- SrLa3In2 (space group Pmm2): ML-r2SCAN meta-GGA resistivity ρ at 300 K 146 μΩ·cm
- RbIr<sub>2</sub>Au<sub>3</sub> (space group #191): ML-r2SCAN meta-GGA resistivity ρ at 300 K 27.6 μΩ·cm
- CaCoIn<sub>5</sub> (space group #11): ML-r2SCAN meta-GGA resistivity ρ at 300 K 29.5 μΩ·cm
- TiY3 (space group I4/mmm): ML-r2SCAN meta-GGA resistivity ρ at 300 K 113 μΩ·cm
- CoNi<sub>2</sub>Zn (space group #12): ML-r2SCAN meta-GGA resistivity ρ at 300 K 4.47 μΩ·cm
- Sc<sub>2</sub>Ga (space group #140): ML-r2SCAN meta-GGA resistivity ρ at 300 K 59 μΩ·cm
- La2Cu7Zn3 (space group P2/m): ML-r2SCAN meta-GGA resistivity ρ at 300 K 27.5 μΩ·cm
- HoTi3B2 (space group P6/mmm): ML-DFT (PBEsol) resistivity ρ at 300 K 42.2 μΩ·cm
- ScPtAu (space group #62): ML-r2SCAN meta-GGA resistivity ρ at 300 K 22.1 μΩ·cm
- Nb2BAs (space group R-3c): ML-r2SCAN meta-GGA resistivity ρ at 300 K 20.8 μΩ·cm
- La<sub>2</sub>Sc<sub>2</sub>Ga<sub>10</sub>Cu<sub>5</sub>Pd<sub>16</sub> (space group #42): ML-r2SCAN meta-GGA resistivity ρ at 300 K 40.1 μΩ·cm
- HfCrC (space group #14): ML-DFT (PBEsol) resistivity ρ at 300 K 66 μΩ·cm
- CoRh<sub>5</sub>Ir<sub>4</sub> (space group #123): ML-r2SCAN meta-GGA resistivity ρ at 300 K 11.4 μΩ·cm
- Zr6FeCo2C3 (space group P-6): ML-r2SCAN meta-GGA resistivity ρ at 300 K 86 μΩ·cm
- Ca<sub>2</sub>ScPt<sub>7</sub>Ni<sub>3</sub> (space group #119): ML-DFT (PBEsol) resistivity ρ at 300 K 34.2 μΩ·cm
- Cr2FeIr8 (space group C2/m): ML-r2SCAN meta-GGA resistivity ρ at 300 K 41.8 μΩ·cm
- Tl2Sc3Te6 (space group C2/m): ML-r2SCAN meta-GGA resistivity ρ at 300 K 61 μΩ·cm
- Hf<sub>6</sub>Zr<sub>4</sub>Cd<sub>2</sub>N<sub>5</sub> (space group #38): ML-r2SCAN meta-GGA resistivity ρ at 300 K 42.0 μΩ·cm
- LaCr4Sr8 (space group I4/mmm): ML-DFT (PBEsol) resistivity ρ at 300 K 92 μΩ·cm
- Ru<sub>3</sub>Hf (space group #223): ML-r2SCAN meta-GGA resistivity ρ at 300 K 51 μΩ·cm
- Tm<sub>4</sub>SiP<sub>3</sub>Ir<sub>4</sub> (space group #139): ML-r2SCAN meta-GGA resistivity ρ at 300 K 44.1 μΩ·cm
- Zr3Se2 (space group I4/mmm): ML-PBEsol + spin-orbit coupling resistivity ρ at 300 K 30.2 μΩ·cm
- K<sub>3</sub>Ag<sub>2</sub> (space group #136): ML-r2SCAN meta-GGA resistivity ρ at 300 K 33.2 μΩ·cm
- Zn<sub>2</sub>Fe<sub>3</sub>As<sub>12</sub>Pd<sub>12</sub>Rh<sub>3</sub> (space group #99): ML-DFT (PBEsol) resistivity ρ at 300 K 55 μΩ·cm
- Ba3Ti8Ga3SnBi3 (space group Pmmn): ML-r2SCAN meta-GGA resistivity ρ at 300 K 119 μΩ·cm
- HfCo<sub>3</sub>B<sub>2</sub> (space group #191): ML-r2SCAN meta-GGA resistivity ρ at 300 K 16.6 μΩ·cm
- HfNbSnB (space group #87): ML-r2SCAN meta-GGA resistivity ρ at 300 K 31.0 μΩ·cm
- Pd<sub>5</sub>Be<sub>4</sub>Se (space group #139): ML-r2SCAN meta-GGA resistivity ρ at 300 K 20.2 μΩ·cm
- FePdSb4 (space group P21/c): ML-r2SCAN meta-GGA resistivity ρ at 300 K 56 μΩ·cm
- MgAu<sub>2</sub> (space group #191): ML-r2SCAN meta-GGA resistivity ρ at 300 K 6.3 μΩ·cm
- HoMn (space group #221): ML-r2SCAN meta-GGA resistivity ρ at 300 K 47 μΩ·cm
- Sc<sub>8</sub>C<sub>5</sub> (space group #166): ML-r2SCAN meta-GGA resistivity ρ at 300 K 57 μΩ·cm